Estimated by a model fitted to DFT

Task: estimate the estimated HSE06 result for the Hf vacancy with an interstitial N atom as its nearest neighbour in monoclinic HfO2 (space group P21/c).
Answer: binding energy (positive if they attract) (v_Hf(-1) + N_i(+2) → v_Hf–N_i(+1)) 4.51 eV